Estimated by a model fitted to DFT

ML-r2SCAN+rVV10 predicts that P-6m2 WC(10-10) on Pnnm NiSb2(101) has a work of separation of 2.2 J/m². ML-r2SCAN+rVV10 predicts that Cr3C2(001) (Pnma) grown on ScAlO3(001) (Pnma) (remark: this method failed a lab check: work of separation) has a work of separation of 2.1 J/m². ML-r2SCAN+rVV10 predicts that Au(111) (Fm-3m) grown on NbAs2(10-1) (C2/m) has a work of separation of 1.6 J/m². ML-r2SCAN+rVV10 gives Bi2Te2S(0001) (R-3m) grown on Ag3AsS4(010) (Pmn21) a work of separation of 0.3 J/m². ML-r2SCAN+rVV10 gives VB(010) (Cmcm) grown on Ag2GeS3(100) (Cmc21) (remark: this method failed a lab check: work of separation) a work of separation of 2.6 J/m². ML-r2SCAN+rVV10 gives I4/m Ti4O5(101) on I4/mcm CsN3(100) (remark: this method failed a lab check: work of separation) a work of separation of 1.2 J/m². ML-r2SCAN+rVV10 gives Nb3Si(100) (P42/n) grown on ZnP2(001) (P43212) (remark: this method failed a lab check: work of separation) a work of separation of 2.6 J/m². ML-r2SCAN+rVV10 predicts that Pm-3m LiTl(110) on Pm-3m TmAu(111) has a work of separation of 1.6 J/m². ML-r2SCAN+rVV10 gives P-3m1 MgCl2(0001) on C2/c BeP2(11-1) a work of separation of 0.2 J/m². ML-r2SCAN+rVV10 gives CoB(210) (Pnma) grown on NiSb2(010) (Pnnm) a work of separation of 1.9 J/m². ML-r2SCAN+rVV10 predicts that P-6m2 MoP(10-11) on I4/mcm KN3(112) (remark: this method failed a lab check: work of separation) has a work of separation of 0.9 J/m². ML-r2SCAN+rVV10 predicts that Er(0001) (P63/mmc) grown on GdNbO4(010) (C2/c) (remark: this method failed a lab check: work of separation) has a work of separation of 1.9 J/m². ML-r2SCAN+rVV10 predicts that Pm-3m YbHg(111) on Im-3m Ta(110) has a work of separation of 2.5 J/m². ML-r2SCAN+rVV10 predicts that Ar(110) (Fm-3m) grown on RbCl(110) (Fm-3m) has a work of separation of 0.1 J/m². ML-r2SCAN+rVV10 predicts that CoAl(110) in contact with Zr-terminated CaZrO3(010) (remark: this method failed a lab check: a work of adhesion's change between two substrates) has a work of separation of 1.4 J/m². ML-r2SCAN+rVV10 gives Zr2InN(0001) (P63/mmc) grown on AuSn(10-10) (P63/mmc) a work of separation of 3 J/m². ML-r2SCAN+rVV10 predicts that P4/mmm NbIr(101) on P-3m1 SnS2(0001) (remark: this method failed a lab check: work of separation) has a work of separation of 2.5 J/m². ML-r2SCAN+rVV10 gives Hf(0001) (P63/mmc) grown on Ca3BN3(110) (P4/mmm) (remark: this method failed a lab check: work of separation) a work of separation of 2 J/m². ML-r2SCAN+rVV10 gives Pnma SrCaSi(001) on P63mc MgTe(11-20) a work of separation of 0.8 J/m². ML-r2SCAN+rVV10 predicts that Na(100) (Im-3m) grown on YGe3(001) (Cmcm) has a work of separation of 1.1 J/m². ML-r2SCAN+rVV10 predicts that NiAs(10-11) (P63/mmc) grown on Gd3BiO3(20-1) (C2/m) (remark: this method failed a lab check: work of separation) has a work of separation of 2.1 J/m². ML-r2SCAN+rVV10 gives Ca4As2O(001) (I4/mmm) grown on HgCdTe2(100) (P-4m2) [zincblende (110)] a work of separation of 0.7 J/m². ML-r2SCAN+rVV10 predicts that P63/mmc AuSn(10-11) on Pm-3m TiRe(100) has a work of separation of 3.7 J/m². ML-r2SCAN+rVV10 gives Pa(110) (I4/mmm) grown on Li3NbO4(100) (I-43m) (remark: this method failed a lab check: work of separation) a work of separation of 2 J/m².